ML estimates for possibly hypothetical materials

| Formula | Space group | System | Method | Remark | Result |
|---|---|---|---|---|---|
| SrMn6Zn5Co4Cu7 | P-6 | - | ML-DFT-PBEsol | - | predicted energy gap 0.0 eV |
| SrVO2(SeO3)F | Pbca | substitutional tungsten impurity at the vanadium site (W_V), optimal growth conditions for forming the defect | ML-r²SCAN with HSE06 band edges | further charges may be stable | formation energy ΔE_f with the Fermi level at the center of the bandgap 0.3 eV |
| amorphous Al52Si48 oxynitride with 8% N | - | - | ML-DFT-r2SCAN | a learned potential made the glass | formation energy E_f -2.8 eV atom⁻¹ |
| C2/c Bi2Ti4O11(100) on R-3m KDyS2(0001) | - | - | ML-r²SCAN+rVV10 | this method failed a lab check | work of separation W_sep 0.7 J m⁻² |
| Sr2InRuO6 | P21/c | - | ML-DFT-r2SCAN | - | bulk modulus B_0 161 GPa |
| C16H16ClN3O4 | P-1 | - | ML-r²SCAN+rVV10 | - | CBM effective mass 9 m₀ |
| Cu3NbSeS3 | R3m | - | ML-DFT-r2SCAN | - | bulk modulus B_0 44 GPa |
| Ti(10-11)/ML Bi2Te3 contact | - | - | ML-r²SCAN+rVV10 with HSE06 band edges | this method failed a lab check | electron barrier height -0.6 eV |